Estimated by a model fitted to DFT

With ML-estimated r2SCAN+rVV10, we obtain for LiBr(100) on CaGe2O5(100) an interfacial work of separation of 0.52 J/m².

Calculations on Zr(0001) on ZrTe(10-11) with ML-estimated r2SCAN+rVV10 yield an interfacial work of separation of 2.75 J/m².

Calculations on Co2MnGe(110) on K2PtS2(011) with ML-estimated r2SCAN+rVV10 (remark: this method failed a lab check: work of separation) yield an interfacial work of separation of 0.89 J/m².

With ML-estimated r2SCAN+rVV10, we obtain for SrRuO3(010) on GaAs(110) (remark: this method failed a lab check: work of separation) an interfacial work of separation of 1.1 J/m².

With ML-estimated r2SCAN+rVV10, we obtain for Tc(0001) on FeNi3(111) an interfacial work of separation of 4.85 J/m².

Calculations on P63/mmc MnBi(10-10) on P63/mmc BN(0001) with ML-estimated r2SCAN+rVV10 (remark: this method failed a lab check: work of separation) yield an interfacial work of separation of 0.23 J/m².

With ML-estimated r2SCAN+rVV10, we obtain for CoSi(110) on Fe(100) an interfacial work of separation of 3.86 J/m².

With ML-estimated r2SCAN+rVV10, we obtain for the orthorhombic perovskite-type LaGaO3(120)/CuZn(110) interface (remark: this method failed a lab check: a work of adhesion's change between two substrates) an interfacial work of separation of 1.15 J/m².

With ML-estimated r2SCAN+rVV10, we obtain for Na(100) on Ni3Si(111) an interfacial work of separation of 1.43 J/m².

With ML-estimated r2SCAN+rVV10, we obtain for P63/mmc Zr2InN(0001) on P6/mmm LaZn5(11-21) an interfacial work of separation of 3 J/m².

With ML-estimated r2SCAN+rVV10, we obtain for Pm-3m LaSn3(100) on P213 RuGe(110) (remark: this method failed a lab check: work of separation) an interfacial work of separation of 2.13 J/m².

With ML-estimated r2SCAN+rVV10, we obtain for P4/nmm InBi(001) on P6/mmm VB2(10-12) an interfacial work of separation of 1.86 J/m².

With ML-estimated r2SCAN+rVV10, we obtain for I41/amd Sn(101) on P63mc CdSe(10-10) (remark: this method failed a lab check: work of separation) an interfacial work of separation of 0.58 J/m².

With ML-estimated r2SCAN+rVV10, we obtain for Li2O(111) on Ca3SiO(110) an interfacial work of separation of 0.52 J/m².

With ML-estimated r2SCAN+rVV10, we obtain for I4/mcm Ta2Si(101) on I-42d AgInSe2(101) (remark: this method failed a lab check: work of separation) an interfacial work of separation of 2 J/m².

Calculations on ScSi(001) on PrPt2(111) with ML-estimated r2SCAN+rVV10 yield an interfacial work of separation of 2.83 J/m².

Calculations on SrZrN2(10-14) on RbO(001) with ML-estimated r2SCAN+rVV10 yield an interfacial work of separation of 0.26 J/m².

Calculations on Hf(0001) on TiC(001) (rock salt structure) with ML-estimated r2SCAN+rVV10 (remark: this method has passed no lab check, and failed one on pairs that react) yield an interfacial work of separation of 3.53 J/m².

Calculations on TaN(10-10) [P-6m2] on CuAl2(211) with ML-estimated r2SCAN+rVV10 yield an interfacial work of separation of 1.81 J/m².

Calculations on BaSe(100) on CaBr2(100) with ML-estimated r2SCAN+rVV10 yield an interfacial work of separation of 0.19 J/m².

With ML-estimated r2SCAN+rVV10, we obtain for Fd-3m LaPt2(110) on I41/amd MoB(001) an interfacial work of separation of 3.23 J/m².

Calculations on La2BiO2(101) on CaI2(0001) with ML-estimated r2SCAN+rVV10 (remark: this method failed a lab check: work of separation) yield an interfacial work of separation of 0.33 J/m².

Calculations on MgGeO3(11-1) on CaF2(111) with ML-estimated r2SCAN+rVV10 yield an interfacial work of separation of 0.92 J/m².

Calculations on NiB(111) on CoAl(111) with ML-estimated r2SCAN+rVV10 yield an interfacial work of separation of 4.23 J/m².

Calculations on BaCeO3(010) on MgGeAs2(001) with ML-estimated r2SCAN+rVV10 yield an interfacial work of separation of 1.03 J/m².

Calculations on I-42d MgGeP2(110) on R-3m NaLuS2(10-14) with ML-estimated r2SCAN+rVV10 yield an interfacial work of separation of 0.7 J/m².

With ML-estimated r2SCAN+rVV10, we obtain for Ho(10-10) on ThRh3(110) an interfacial work of separation of 4.51 J/m².

With ML-estimated r2SCAN+rVV10, we obtain for cubic ZnS(110) on ZnGeP2(110) an interfacial work of separation of 1.55 J/m².

With ML-estimated r2SCAN+rVV10, we obtain for LiPd(10-11) on Lu(10-11) an interfacial work of separation of 2.86 J/m².

With ML-estimated r2SCAN+rVV10, we obtain for Hf5Si3(10-10) on cubic La2O3(110) (remark: this method failed a lab check: work of separation) an interfacial work of separation of 2.16 J/m².

With ML-estimated r2SCAN+rVV10, we obtain for Ru(10-11) on Bi2O2Se(112) (remark: this method failed a lab check: work of separation) an interfacial work of separation of 2.13 J/m².

Calculations on Ti2O3(01-12) on V3Sn(110) with ML-estimated r2SCAN+rVV10 yield an interfacial work of separation of 3.64 J/m².